A fitted model's guesses.

At the ML-r²SCAN+rVV10 level, the TiAl(101)–C40-structured NbSi2(0001) interface (remark: this method failed a lab check) shows an ideal work of separation of 3.99 J m⁻².